# Learned estimates of DFT results for known or invented materials

According to ML-r²SCAN+rVV10 shifted to the HSE06 gap, Na<sub>6</sub>MgO<sub>4</sub> (P6<sub>3</sub>mc) has a photovoltaic efficiency limit of a 0.5 μm film from direct optical transitions of 1.1 %. At the ML-r²SCAN shifted to the HSE06 gap level, CdInO(BO<sub>3</sub>) (Pnma) shows a photovoltaic efficiency limit of a 0.5 μm film from direct optical transitions of 0.1 %. According to ML-r²SCAN shifted to the HSE06 gap, CaLa<sub>2</sub>Sn<sub>3</sub>O<sub>16</sub> (P6<sub>3</sub>mc) has a photovoltaic efficiency limit of a 0.5 μm film from direct optical transitions of 0.4 %. According to ML-r²SCAN shifted to the HSE06 gap, Na3SrCuSbO6 (P-1) has a photovoltaic efficiency limit of a 0.5 μm film from direct optical transitions of 0.3 %. According to ML-r²SCAN+rVV10 shifted to the HSE06 gap, Rb<sub>4</sub>LuSbBr<sub>12</sub> (Cmce) has a photovoltaic efficiency limit of a 0.5 μm film from direct optical transitions of 24.4 %. At the ML-r²SCAN+rVV10 shifted to the HSE06 gap level, C<sub>18</sub>H<sub>12</sub>F<sub>4</sub>O<sub>4</sub> (P-1) shows a photovoltaic efficiency limit of a 0.5 μm film from direct optical transitions of 0.2 %. According to ML-r²SCAN+U shifted to the HSE06 gap, SrCr<sub>3</sub>(As<sub>2</sub>O<sub>7</sub>)<sub>2</sub> (P2<sub>1</sub>/c) has a photovoltaic efficiency limit of a 0.5 μm film from direct optical transitions of 0.5 %. According to ML-r²SCAN+U shifted to the HSE06 gap, YHoCr<sub>2</sub>Mo<sub>2</sub>O<sub>12</sub> (P-1) has a photovoltaic efficiency limit of a 0.5 μm film from direct optical transitions of 3.7 %. According to ML-r²SCAN shifted to the HSE06 gap, DyTi<sub>2</sub>BiPd<sub>3</sub>Pb<sub>2</sub> (P-1) has a photovoltaic efficiency limit of a 0.5 μm film from direct optical transitions of 12.6 %. According to ML-r²SCAN shifted to the HSE06 gap, NH<sub>4</sub>Os<sub>3</sub>O<sub>4</sub>(AlO<sub>4</sub>) (P-1) has a photovoltaic efficiency limit of a 0.5 μm film from direct optical transitions of 15.8 %. According to ML-r²SCAN shifted to the HSE06 gap, Cs2IGaF6 (Fm-3m) has a photovoltaic efficiency limit of a 0.5 μm film from direct optical transitions of 0.1 %. According to ML-r²SCAN shifted to the HSE06 gap, YSnPaO<sub>6</sub> (P312) has a photovoltaic efficiency limit of a 0.5 μm film from direct optical transitions of 0.0 %. At the ML-r²SCAN+rVV10 shifted to the HSE06 gap level, K2PtTeSe (Imm2) shows a photovoltaic efficiency limit of a 0.5 μm film from direct optical transitions of 7.2 %. According to ML-r²SCAN shifted to the HSE06 gap, TlAg<sub>3</sub>P<sub>2</sub>O<sub>6</sub> (P2<sub>1</sub>2<sub>1</sub>2<sub>1</sub>) has a photovoltaic efficiency limit of a 0.5 μm film from direct optical transitions of 0.8 %. At the ML-r²SCAN+rVV10 shifted to the HSE06 gap level, RbSr₂US₅ (Immm) shows a photovoltaic efficiency limit of a 0.5 μm film from direct optical transitions of 8.0 %. At the ML-r²SCAN shifted to the HSE06 gap level, ZnF<sub>2</sub> (P4<sub>1</sub>2<sub>1</sub>2) shows a photovoltaic efficiency limit of a 0.5 μm film from direct optical transitions of 0.1 %. At the ML-r²SCAN shifted to the HSE06 gap level, KTa(VO<sub>4</sub>)<sub>2</sub> (P-3m1) shows a photovoltaic efficiency limit of a 0.5 μm film from direct optical transitions of 0.0 %. According to ML-r²SCAN shifted to the HSE06 gap, BaGaIrO6 (P312) has a photovoltaic efficiency limit of a 0.5 μm film from direct optical transitions of 28.7 %. According to ML-r²SCAN shifted to the HSE06 gap, SrYClO<sub>6</sub> (P-31c) has a photovoltaic efficiency limit of a 0.5 μm film from direct optical transitions of 0.0 %. According to ML-r²SCAN+rVV10 shifted to the HSE06 gap, C<sub>14</sub>H<sub>18</sub>BrNO<sub>3</sub> (P-1) has a photovoltaic efficiency limit of a 0.5 μm film from direct optical transitions of 0.2 %. According to ML-r²SCAN+rVV10 shifted to the HSE06 gap, H<sub>7</sub>C<sub>7</sub>NClOF (P1) has a photovoltaic efficiency limit of a 0.5 μm film from direct optical transitions of 0.0 %. According to ML-r²SCAN shifted to the HSE06 gap, SrZn<sub>2</sub>Al<sub>2</sub>N<sub>4</sub> (Cm) has a photovoltaic efficiency limit of a 0.5 μm film from direct optical transitions of 2.6 %. At the ML-r²SCAN shifted to the HSE06 gap level, SrMo<sub>2</sub>Cl<sub>11</sub> (Ibam) shows a photovoltaic efficiency limit of a 0.5 μm film from direct optical transitions of 22.8 %. According to ML-r²SCAN+U shifted to the HSE06 gap, RbCoP3O9 (R3) has a photovoltaic efficiency limit of a 0.5 μm film from direct optical transitions of 0.0 %.